Surrogate-model predictions

formula; system; theory; remark; result
wurtzite ZnO; complex of a Li_Zn substitution and a Sr atom occupying a Zn site; estimated HSE06; -; E_B (neutral) 0.33 eV
zinc-blende ZnSe; nearest-neighbour pair of the Lu-on-Zn substitution and Al substituting for Zn; surrogate HSE06; -; pair binding energy for a Fermi level at the conduction band's bottom -0.28 eV
diamond; B_C-Si_C pair; ML-estimated HSE06; -; association energy for B_C(-1) + Si_C(0) + h⁺ → B_C–Si_C(0) 0.29 eV
m-ZrO2; Cr atom at an interstitial site beside C replacing an O atom; ML-HSE06; shallow levels aren't counted; location of ε(+6/+4) above the valence band edge 2.22 eV